Estimates, from a fitted model

# ML-estimated rigidity modulus [GPa]; ML-estimated Debye characteristic temperature [K]; ML-estimated mean atomic volume [Å³]; ML-estimated thermal conductivity [W/(m K)]
Zn2Ga [P63/mmc]: 31.8 300 16.00 66
BaSiTe$_{3}$: 10.7 150 35.3 0.62
O$_{0.04}$Zr$_{0.96}$N$_{0.935}$ [No. 225]: 157 560 11.91 61
K$_{3}$Al$_{6}$Co$_{10}$Si$_{29}$ (potassium aluminum cobalt silicide): 75 560 14.74 17.2
Eu-Cd-Sn compound Eu$_{2}$CdSn$_{2}$: 24.0 190 29.3 2.86
Ba2LuFe3O7: 62 380 13.52 3.04
Fe2CS: 65 440 11.07 7.8
CCr$_{2}$Sc: 86 550 12.19 12.3